These calculated values have been blurred a little, so none is exact

At the approximate HSE06 hybrid DFT level, the Mg(Hf)–N(O) complex in ferroelectric orthorhombic hafnium oxide shows a (3+/2+) CTL above the VBM of 0.78 eV.